ML-DFT-r2SCAN gives ZrHf6Ge4 (space group P1) a product of resistivity and electron mean free path along the least favourable axis of 33.7 ×10⁻¹⁶ Ω m².
ML-DFT-r2SCAN predicts that orthorhombic Y2ZnB4Os5Rh5 (space group Pmc2_1) has a σ_abs/V for a small spherical nanoparticle in water at λ = 400–700 nm of 12.2 μm²/μm³.